# Neural-network predictions for materials that may not exist (not first-principles results)

rhombohedral BaNiIr₂ (space group R-3m, #166) was studied in ML-r2SCAN, where its ρ_calc equals 11.2 g cm⁻³.
Within ML-r2SCAN, cubic Y₂CoGe₆ (space group Fm-3m, #225) is found to have a ρ_calc of 6.61 g cm⁻³.
hexagonal La₂Mg₆Ag₃ (space group P-62m, #189) was studied in ML-r2SCAN, where its ρ_calc equals 4.50 g cm⁻³.
Within ML-r2SCAN, tetragonal Ba₈Ti (space group I4/mmm, #139) is found to have a ρ_calc of 3.69 g cm⁻³.
tetragonal Y₅Ga₃N₈ (space group P-4, #81) was studied in ML-r2SCAN, where its ρ_calc equals 5.68 g cm⁻³.
Within ML-r²SCAN+rVV10, trigonal Cs₂RbH₃ (space group P-3m1, #164) is found to have a ρ_calc of 3.40 g cm⁻³.
hexagonal Li₅RhIr₄ (space group P-6m2, #187) was studied in ML-r2SCAN, where its ρ_calc equals 11.4 g cm⁻³.
monoclinic Cr₂V₄O₁₃ (space group P2₁/c, #14) was studied in ML-r²SCAN+U, where its ρ_calc equals 3.26 g cm⁻³.